# Output of a DFT surrogate for materials that may not exist (not calculations)

MgS0.0625Se0.9375/gallium arsenide heterojunction grown on GaAs(001); ML-HSE06 with spin–orbit coupling (remark: this method failed a lab check); band offset VBM(MgS0.0625Se0.9375) − VBM(GaAs): -1.78 eV